Machine-learning estimates, not calculations

MnTe(0001) [P6_3/mmc]/PbS(100) [Fm-3m]; ML-r²SCAN+rVV10; work of separation: 0.34 J/m²
HfB12(110) [Fm-3m]/Bi2Sn2O7(110) [Fd-3m]; ML-r²SCAN+rVV10 (remark: this method failed a lab check: work of separation); work of separation: 2.33 J/m²
HfRu(100) [Pm-3m]/Y6WO12(10-11) [R-3]; ML-r²SCAN+rVV10 (remark: this method failed a lab check: work of separation); work of separation: 2.3 J/m²
P42/mnm MgF2(100) on R-3m CdCN2(01-12); ML-r²SCAN+rVV10; work of separation: 0.46 J/m²
TiO2-terminated BaTiO3(001) (cubic perovskite type)–RuAl(110) interface; ML-r²SCAN+rVV10 (remark: this method failed a lab check: a work of adhesion's change between two substrates); work of separation: 1.99 J/m²
YP(100) [Fm-3m]/LiH(100) [Fm-3m]; ML-r²SCAN+rVV10 (remark: this method failed a lab check: work of separation); work of separation: 0.44 J/m²
IrGe4(0001) [P3_121]/TbTe(100) [Fm-3m]; ML-r²SCAN+rVV10; work of separation: 1.43 J/m²
Pbca PdSe2(001) on P-3m1 BaMg2Sb2(0001); ML-r²SCAN+rVV10; work of separation: 0.57 J/m²
SnO2(100) [P4_2/mnm]/PtS(110) [P4_2/mmc]; ML-r²SCAN+rVV10; work of separation: 1.12 J/m²
Si-terminated V3Si(111) (A15 type)–Mo(110) interface; ML-r²SCAN+rVV10 (remark: this method has passed no lab check, and failed one on pairs that react); work of separation: 4.53 J/m²
IrGe(001) [Pnma]/Bi2TeO6(010) [Cmce]; ML-r²SCAN+rVV10 (remark: this method failed a lab check: work of separation); work of separation: 1.65 J/m²
Nb2Se3(10-1) [P2_1/m]/OsSi(100) [P2_13]; ML-r²SCAN+rVV10 (remark: this method failed a lab check: work of separation); work of separation: 1.58 J/m²
NdGa2(0001) [P6/mmm]/LuNbO4(010) [C2/c]; ML-r²SCAN+rVV10 (remark: this method failed a lab check: work of separation); work of separation: 1.41 J/m²
Fm-3m Pd(110) on Immm V3B4(110); ML-r²SCAN+rVV10; work of separation: 4.2 J/m²
NbO(100) [Pm-3m]/YPO4(110) [I4_1/amd]; ML-r²SCAN+rVV10 (remark: this method failed a lab check: work of separation); work of separation: 1.38 J/m²
LuIr2(111) [Fd-3m]/Cs(111) [Im-3m]; ML-r²SCAN+rVV10; work of separation: 1.14 J/m²
P-3m1 Sc2C(0001) on Pnma SrIn2O4(100); ML-r²SCAN+rVV10 (remark: this method failed a lab check: work of separation); work of separation: 4.43 J/m²
Fe3Al(100) [Fm-3m]/GaN(100) [F-43m]; ML-r²SCAN+rVV10 (remark: this method failed a lab check: work of separation); work of separation: 4.51 J/m²
R-3c GaF3(01-12) on R-3m MgCN2(01-12); ML-r²SCAN+rVV10; work of separation: 0.77 J/m²
CuS(0001) [P6_3/mmc]/LaCuO2(01-12) [R-3m]; ML-r²SCAN+rVV10 (remark: this method failed a lab check: work of separation); work of separation: 0.86 J/m²
NiGe(001) [Pnma]/HfGeO4(001) [I4_1/a]; ML-r²SCAN+rVV10 (remark: this method failed a lab check: work of separation); work of separation: 0.55 J/m²
Ama2 Sr2GeSe4(100) on P21/m HfSe3(001); ML-r²SCAN+rVV10; work of separation: 0.3 J/m²
ZrO2(111) [Fm-3m]/BaI2(001) [Pnma]; ML-r²SCAN+rVV10; work of separation: 0.38 J/m²
Ti3SiC2(0001) [P6_3/mmc]/HfB12(111) [Fm-3m]; ML-r²SCAN+rVV10; work of separation: 8.48 J/m²
IrP3(110) [Im-3]/KZnF3(110) [Pm-3m]; ML-r²SCAN+rVV10; work of separation: 0.93 J/m²
MoO3(100) [Pnma]/GeSe(001) [Pnma]; ML-r²SCAN+rVV10; work of separation: 0.26 J/m²
I-42m V3S(110) on P63/mmc Ru(0001); ML-r²SCAN+rVV10; work of separation: 4.16 J/m²
Fm-3m Co2FeGa(100) on Fd-3m ZnAl2O4(100); ML-r²SCAN+rVV10 (remark: this method failed a lab check: work of separation); work of separation: 2.76 J/m²
ZnS(0001)A [P6_3mc] [4H polytype]/YI3(0001) [R-3]; ML-r²SCAN+rVV10; work of separation: 0.64 J/m²
Ti-terminated CaTiO3(010) (orthorhombic perovskite type)–Y(0001) interface; ML-r²SCAN+rVV10 (remark: this method failed a lab check: a work of adhesion's change between two substrates); work of separation: 2.69 J/m²
CaWO4(001) (scheelite type)–Rh(111) interface; ML-r²SCAN+rVV10 (remark: this method failed a lab check: a work of adhesion's change between two substrates); work of separation: 0.81 J/m²
LiGa(110) [Fd-3m]/Sr2Nb5O9(001) [P4/mmm]; ML-r²SCAN+rVV10; work of separation: 1.22 J/m²